A fitted model's guesses for known or invented materials (not simulated directly):

compound	symmetry	case	theory	remark	result
YZrZn4	P4122	-	ML-r2SCAN meta-GGA	-	ħω_p 3.32 eV
K5BaH7	Cmcm	-	ML-HSE06 hybrid DFT	-	predicted energy gap 3.85 eV
(010)-oriented La2TeH4 surface	P-1	-	ML-r2SCAN meta-GGA	-	ionization energy 5.07 eV
SbPO3	P21/c	-	ML-HSE06 hybrid DFT	-	high-frequency dielectric constant 3.52
Cd0.5Mg0.5S0.6875Te0.3125/Ga0.25Al0.75P0.6875Sb0.3125 heterojunction on a (001) InP substrate	-	-	ML-HSE06 + spin-orbit coupling	this method failed a lab check	VBO (first layer relative to the second layer) -0.82 eV
Re (0001)/rutile-type SiO2 (110)	-	-	ML-r²SCAN+rVV10	this method failed a lab check	work of separation (WoS) 1.27 J m-2
Ca11Pt4In9	Cmmm	-	ML-r2SCAN meta-GGA	-	predicted energy gap 0.00 eV
Dy3CoAlS7	P63	-	ML-r2SCAN meta-GGA	-	electron band mass 7.7 m0
YPSe3	P63/m	-	ML-r²SCAN and r²SCAN+rVV10	-	static dielectric constant κ 8.9
(010)-oriented WMg(OH)3 surface	P212121	-	ML-r²SCAN+U+rVV10	-	ionization energy 4.17 eV
CdGa4P4S	R3m	N_S defect	ML-HSE06 hybrid DFT	further charges may be stable	charge-state transition level (0/-1) referenced to the VBM 0.04 eV
BiMo3Au4	I4/mmm	-	ML-r2SCAN meta-GGA	-	predicted energy gap 0.00 eV
ZnTe/Hg0.25Zn0.75Te heterojunction on a (001) ZnTe substrate	-	-	ML-HSE06 + spin-orbit coupling	this method failed a lab check	VBO (first layer relative to the second layer) -0.20 eV
Ni6As2P4O21	I4/mmm	-	ML-r2SCAN meta-GGA	-	formation energy from the elements -1.76 eV per atom
amorphous Si52La39Y9 oxynitride with 6% N	-	-	an ML model of a learned potential	-	density 4.40 g cm⁻³
Ba2CaZnAs4O14	P-1	-	ML-r2SCAN meta-GGA	-	static dielectric constant κ 9.8
MgPtF6	R-3	V_Pt⁰ defect, at the Pt-rich extreme	ML-r2SCAN meta-GGA	-	defect formation enthalpy ΔHf 10.32 eV
KNaLa6Ti4O18	P2	-	ML-HSE06 hybrid DFT	-	static dielectric constant κ 39.4
RbUO3Br	P21/m	absolute temperature 300 K	ML-r2SCAN meta-GGA	-	kL (no isotope scattering) 0.93 W m-1 K-1
amorphous Te67Co33 oxynitride with 20% N	-	-	ML-r²SCAN+rVV10	a learned potential made the glass	density 5.41 g cm⁻³
Cu2ZnTeO6	C2/c	-	ML-r2SCAN meta-GGA	-	B0 127 GPa
TaNbIn2Cu2O12	R3	-	ML-r2SCAN meta-GGA	-	electron band mass 4.3 m0
Co2FeAl (100) (Fm-3m)/GeTe (11-20) (R3m) stack	-	-	ML-r²SCAN+rVV10 with HSE06 band edges	this method failed a lab check	Schottky barrier to the conduction band 0.51 eV
In (001) (I4/mmm)/YAlO3 (100) (Pnma) stack	-	-	ML-r²SCAN+rVV10 with HSE06 band edges	this method failed a lab check	Schottky barrier to the conduction band 2.90 eV
TbNiSb (110) (F-43m)/Rb3AuO (100) (Pm-3m) junction	-	-	ML-r²SCAN+rVV10	this method failed a lab check	work of interfacial separation 1.28 J m-2
Si0.3125Ge0.6875/Si0.6875Ge0.3125 heterojunction on a (001) GaAs substrate	-	-	ML-HSE06 + spin-orbit coupling	this method failed a lab check	CBO (second layer relative to the first layer) -0.36 eV
Sc3Sb2HO10	Pccn	-	ML-r2SCAN meta-GGA	-	effective mass (holes) 4.3 m0
ZrCr4Ir2W	R3	-	ML-r2SCAN meta-GGA	-	predicted energy gap 0.00 eV
Ta4MnRu3	Pmmm	-	ML-r2SCAN meta-GGA	-	ħω_p 4.25 eV
PtO2(O2)	C2/m	(001) surface, from the bulk band edges	ML-r2SCAN meta-GGA	-	ionization energy 7.55 eV
AuCr3O8	C2/m	-	ML-r²SCAN+U	-	electron band mass 3.7 m0
amorphous Sn63Zn21Fe11In5 oxide	-	-	ML-r2SCAN meta-GGA	a learned potential made the glass	ε(0) 14.8